Surrogate-model predictions

- tetragonal stannous oxide, zirconium hopping between interstitial positions, charge state +4: ML-estimated r²SCAN migration barrier 1.24 eV
- GaP [F-43m], Mo migration by the interstitial mechanism, zinc-blende, charge +3: estimated r²SCAN migration barrier 1.84 eV
- fcc aluminium, $\mathrm{V_{Al}}$-mediated $\mathrm{B_{Al}}$ diffusion: ML-r²SCAN migration barrier 1.22 eV
- wurtzite zinc(II) oxide, manganese hopping between interstitial positions, charge state +3: ML-estimated HSE06 migration barrier 1.02 eV